ordered Hf0.25Zr0.75Rh(111) surface (space group P4/mmm)
functional: ML-r2SCAN+rVV10
E_vac − EF: 3.8 eV

In0.875Al0.125As/In0.25Al0.75As0.1875Sb0.8125 on InP(001)
functional: ML-HSE06 + spin-orbit coupling
remark: this method failed a lab check
band offset VBM(In0.875Al0.125As) − VBM(In0.25Al0.75As0.1875Sb0.8125): -0.5 eV

AuAl2/Si(001) interface, with segregated Bi
functional: ML-r2SCAN meta-GGA
specific interface energy γi: 1.2 J/m²

Ga3Mo6N4(11-20) surface (space group P-6m2)
functional: an ML model of the study of adsorption in HSE06+D4 (starting from r2SCAN's structures)
ΔE_ads(OH) at the HSE06-D4 level: -1.5 eV

Nd2Cd6Se9 (space group P-31m), Se_Nd + Nd_Se antisite pair, charge: 0
functional: ML-r2SCAN+rVV10
energy required to interchange two atoms on nearby lattice sites: 3.9 eV

K4BaSb2(001) surface (space group P-1), from the bulk band edges
functional: ML-r2SCAN+rVV10
ionisation energy: 2.2 eV

Sc3Cu8Si3S4 (space group Pmn21), (110) surface
functional: ML-r2SCAN meta-GGA
E_vac − EF: 4.2 eV

Tc2BiSbO10 (space group P-1)
functional: ML-r2SCANh
low-frequency dielectric constant: 16

MgNbF6 (space group P-1)
functional: ML-r2SCAN+U
effective mass of electrons: 20 mₑ

melt-quenched amorphous germanium-antimony-selenium (28 at.% Ge, 17 at.% Sb and 55 at.% Se)
functional: ML-r2SCAN+D3
remark: a learned potential made the glass
ΔEf: -0.1 eV/atom

melt-quenched amorphous Si13.5Ta12.9Al5.8O67.8
functional: ML-HSE06 hybrid DFT
remark: a learned potential made the glass
estimated electronic band gap taking tail states into account: 4.9 eV

melt-quenched amorphous tungsten-silicon-tellurium (35 at.% W, 22 at.% Si and 43 at.% Te)
functional: ML-r2SCAN+rVV10
remark: a learned potential made the glass
energy of formation: 0.0 eV/atom